Machine-learning estimates, not calculations

{"compound": "Sn(100) on MoC(10−10) (tungsten carbide structure)", "method": "ML-predicted r2SCAN+rVV10", "remark": "this method has passed no lab check, and failed one on pairs that react", "interfacial work of separation [J/m^2]": 1.97}
{"compound": "P-6m2 LiPd(0001) deposited on P-3m1 Sm2O2S(01-11)", "method": "ML-predicted r2SCAN+rVV10", "remark": "this method failed a lab check: work of separation", "interfacial work of separation [J/m^2]": 1.67}
{"compound": "Pm-3m ScRh3(111) deposited on Pm-3m HoMg(110)", "method": "ML-predicted r2SCAN+rVV10", "interfacial work of separation [J/m^2]": 3.37}
{"compound": "P42/mnm MoO2(101) deposited on Pm-3m ScPd3(111)", "method": "ML-predicted r2SCAN+rVV10", "interfacial work of separation [J/m^2]": 2.65}
{"compound": "P63/mmc Mo2GaC(0001) deposited on Pm-3m Ti3AlC(111)", "method": "ML-predicted r2SCAN+rVV10", "interfacial work of separation [J/m^2]": 6.11}
{"compound": "Im-3m Nb(100) deposited on Pm-3m VTc(110)", "method": "ML-predicted r2SCAN+rVV10", "interfacial work of separation [J/m^2]": 4.54}
{"compound": "Fd-3m LaPt2(100) deposited on Fm-3m LiH(100)", "method": "ML-predicted r2SCAN+rVV10", "remark": "this method failed a lab check: work of separation", "interfacial work of separation [J/m^2]": 1.46}
{"compound": "P-31c Ti3O(0001) deposited on I41/amd Sn(101)", "method": "ML-predicted r2SCAN+rVV10", "interfacial work of separation [J/m^2]": 3.02}
{"compound": "Fm-3m PtSn2(111) deposited on R-3 CrI3(0001)", "method": "ML-predicted r2SCAN+rVV10", "remark": "this method failed a lab check: work of separation", "interfacial work of separation [J/m^2]": 0.44}
{"compound": "ZrN(110) (rock salt type)/Cd(0001) interface", "method": "ML-predicted r2SCAN+rVV10", "remark": "this method has passed no lab check, and failed one on pairs that react", "interfacial work of separation [J/m^2]": 2.01}
{"compound": "Cmcm Y3Ge4(001) on P21/c MoO2(10-1)", "method": "ML-predicted r2SCAN+rVV10", "interfacial work of separation [J/m^2]": 1.79}
{"compound": "Pm-3m TmTl(110) deposited on I41/amd TiO2(101)", "method": "ML-predicted r2SCAN+rVV10", "remark": "this method failed a lab check: work of separation", "interfacial work of separation [J/m^2]": 2.09}
{"compound": "Pnma HfSi(001) deposited on Pnma SrZnO2(100)", "method": "ML-predicted r2SCAN+rVV10", "remark": "this method failed a lab check: work of separation", "interfacial work of separation [J/m^2]": 1.06}
{"compound": "Im-3m Ta(110) deposited on Fm-3m K2PtCl6(110)", "method": "ML-predicted r2SCAN+rVV10", "remark": "this method failed a lab check: work of separation", "interfacial work of separation [J/m^2]": 2.12}
{"compound": "Pm-3m ScPt3(100) on Fm-3m SrF2(110)", "method": "ML-predicted r2SCAN+rVV10", "remark": "this method failed a lab check: work of separation", "interfacial work of separation [J/m^2]": 1.13}
{"compound": "Pm-3m YAg(110) deposited on P42/mmc PtS(101)", "method": "ML-predicted r2SCAN+rVV10", "remark": "this method failed a lab check: work of separation", "interfacial work of separation [J/m^2]": 2.81}
{"compound": "P6/mmm YCu5(0001) on I4/mmm NbPd3(112)", "method": "ML-predicted r2SCAN+rVV10", "interfacial work of separation [J/m^2]": 3.95}
{"compound": "R3c BaB2O4(11-20) deposited on P-3m1 SrZn2P2(0001)", "method": "ML-predicted r2SCAN+rVV10", "interfacial work of separation [J/m^2]": 0.74}
{"compound": "Pnma GdScO3(001) deposited on P21/c LaTaO4(100)", "method": "ML-predicted r2SCAN+rVV10", "interfacial work of separation [J/m^2]": 1.67}
{"compound": "Fdd2 Y3Ge5(001) deposited on Fm-3m Pt(110)", "method": "ML-predicted r2SCAN+rVV10", "interfacial work of separation [J/m^2]": 4.36}
{"compound": "P213 CoSi(110) deposited on Pm-3m FeNi3(111)", "method": "ML-predicted r2SCAN+rVV10", "interfacial work of separation [J/m^2]": 3.73}
{"compound": "Ta2B(101) (CuAl2 type)/Mg(0001) interface", "method": "ML-predicted r2SCAN+rVV10", "remark": "this method has passed no lab check, and failed one on pairs that react", "interfacial work of separation [J/m^2]": 2.56}
{"compound": "Pnma Pd3B(110) deposited on Cmcm MgTi2O5(001)", "method": "ML-predicted r2SCAN+rVV10", "remark": "this method failed a lab check: work of separation", "interfacial work of separation [J/m^2]": 1.45}
{"compound": "Pbam Y4C5(010) deposited on I-42d CuGaS2(110)", "method": "ML-predicted r2SCAN+rVV10", "remark": "this method failed a lab check: work of separation", "interfacial work of separation [J/m^2]": 1.77}
{"compound": "N-terminated TaN(11−21) (ε-TaN structure)/Ca(111) interface", "method": "ML-predicted r2SCAN+rVV10", "remark": "this method has passed no lab check, and failed one on pairs that react", "interfacial work of separation [J/m^2]": 2.64}
{"compound": "Fm-3m InTe(100) deposited on Pm-3m Na3OCl(100)", "method": "ML-predicted r2SCAN+rVV10", "remark": "this method failed a lab check: work of separation", "interfacial work of separation [J/m^2]": 1.28}
{"compound": "Fm-3m ScS(100) deposited on P4/mmm CuAu(001)", "method": "ML-predicted r2SCAN+rVV10", "interfacial work of separation [J/m^2]": 1.71}
{"compound": "PbWO4(101) (scheelite type)/Sr(111) interface", "method": "ML-predicted r2SCAN+rVV10", "remark": "this method failed a lab check: a work of adhesion's change between two substrates", "interfacial work of separation [J/m^2]": 1}
{"compound": "R-3m Ba2PCl(10-14) deposited on Fm-3m BaSe(100)", "method": "ML-predicted r2SCAN+rVV10", "interfacial work of separation [J/m^2]": 0.86}
{"compound": "V2O5(001) (shcherbinaite type)/Ca(111) interface", "method": "ML-predicted r2SCAN+rVV10", "remark": "this method failed a lab check: a work of adhesion's change between two substrates", "interfacial work of separation [J/m^2]": 3.49}
{"compound": "I-42d AgInS2(110) deposited on Fm-3m CaSe(100)", "method": "ML-predicted r2SCAN+rVV10", "interfacial work of separation [J/m^2]": 0.68}
{"compound": "Pnma LaScO3(001) deposited on Fm-3m SrF2(110)", "method": "ML-predicted r2SCAN+rVV10", "interfacial work of separation [J/m^2]": 1.03}